README: all listed values are machine-learned estimates of what the stated method would give and should not be cited as calculations or measurements. Some random noise has been added.

The ML-estimated r2SCAN dopant segregation energy (best interface site relative to the semiconductor interior, negative if the interface is preferred) for Se on a host lattice site at an interface site in the ScNi<sub>2</sub>Ga/Si(110) stack (remark: an idealized interface) is -2.0 eV.
Based on ML-estimated r2SCAN, the energy of segregation (dopant at the optimal interface site minus dopant in the semiconductor) for an interstitial Mn atom located at the Ge(001)/W boundary (remark: an idealized interface) is estimated at -2.7 eV.
ML-estimated r2SCAN | interstitial vanadium at the interface between Y<sub>5</sub>Sn<sub>3</sub> and Si(001) (remark: an idealized interface) | best-site segregation energy (interface minus semiconductor interior) | -2.1 eV
The ML-estimated r2SCAN value of the segregation energy per atom (most stable interface position minus a position inside the semiconductor) for a single C interstitial at the V<sub>3</sub>Ge (relaxed from COD 1538974)/Si(110) interface (remark: an idealized interface) is about -1.9 eV.
The ML-estimated r2SCAN segregation energy (best interface site versus semiconductor bulk, negative values favour pile-up) for an extra N atom between lattice sites at the Si(001) face beneath a layer of PtIn<sub>2</sub> (relaxed from COD 9009697) (remark: an idealized interface) is -2.3 eV.
Using ML-estimated r2SCAN, we find that the segregation energy per dopant atom for an interface between CaSi (CrB type) and Si(110) containing the Ru_i defect (remark: an idealized interface) is -0.9 eV.
As for a single Sn atom replacing Si at the junction of Yb (fcc) and Si(111) (remark: an idealized interface), the segregation energy per dopant atom with ML-estimated r2SCAN comes out at -0.2 eV.
With the ML-estimated r2SCAN functional, the solute segregation energy (energy with the dopant at its preferred interface site less that with it in the semiconductor) for a substitutional Mg atom at the plane of contact between ScNiSi (relaxed from COD 1523283) and Si(001) (remark: an idealized interface) works out to -2.72 eV.
